Surrogate-model predictions

a RuP2 (010) [Pnnm]/AgGaSe2 (103) [I-42d] junction was studied in surrogate r2SCAN+rVV10, where its work of separation equals 1.2 J/m².
Within surrogate r2SCAN+rVV10, a MoTe2 (0001) [P63/mmc]/ZnSiO3 (100) [C2/c] junction is found to have a work of separation of 0.5 J/m².
Pm-3m HfRu(110) on R-3c Ga2O3(10-11) was studied in surrogate r2SCAN+rVV10 (remark: this method failed a lab check: work of separation), where its work of separation equals 3.3 J/m².
Within surrogate r2SCAN+rVV10, Au(001) on MoO3(100) (molybdite structure) (remark: this method failed a lab check: a work of adhesion's change between two substrates) is found to have a work of separation of 0.5 J/m².
Sb(0001) on Ti-ended Ti2GaC(0001) (211 MAX structure) was studied in surrogate r2SCAN+rVV10 (remark: this method has passed no lab check, and failed one on pairs that react), where its work of separation equals 2.2 J/m².
Within surrogate r2SCAN+rVV10, a ScPd3 (111) [Pm-3m]/Ag (111) [Fm-3m] junction is found to have a work of separation of 2.9 J/m².
a FeB (210) [Pnma]/NaErS2 (10-14) [R-3m] junction was studied in surrogate r2SCAN+rVV10 (remark: this method failed a lab check: work of separation), where its work of separation equals 1.2 J/m².
a Co2FeAl (111) [Fm-3m]/TiSi2 (001) [Cmcm] junction was studied in surrogate r2SCAN+rVV10, where its work of separation equals 4.2 J/m².
a PbS (110) [Fm-3m]/AcOCl (001) [P4/nmm] junction was studied in surrogate r2SCAN+rVV10, where its work of separation equals 0.3 J/m².
Within surrogate r2SCAN+rVV10, Cmc21 MoP2(111) on Cmcm HfTe5(010) is found to have a work of separation of 0.5 J/m².
Within surrogate r2SCAN+rVV10, a Si (100) [Fd-3m]/Sr3Ti2O7 (001) [I4/mmm] junction is found to have a work of separation of 2.2 J/m².
Within surrogate r2SCAN+rVV10, a LaB6 (111) [Pm-3m]/TaN (10-11) [P-6m2] junction is found to have a work of separation of 2.8 J/m².
Within surrogate r2SCAN+rVV10, a C (0001) [P63/mmc]/CoSi (111) [P213] junction is found to have a work of separation of 0.7 J/m².
Within surrogate r2SCAN+rVV10, a TaO2 (110) [P42/mnm]/SrBi2Ta2O9 (110) [Cmc21] junction (remark: this method failed a lab check: work of separation) is found to have a work of separation of 1.1 J/m².
a HfIr3 (100) [Pm-3m]/W2B (001) [I4/mcm] junction was studied in surrogate r2SCAN+rVV10, where its work of separation equals 7.4 J/m².
a MoP (10-11) [P-6m2]/YbSi2 (11-20) [P6/mmm] junction was studied in surrogate r2SCAN+rVV10, where its work of separation equals 2.7 J/m².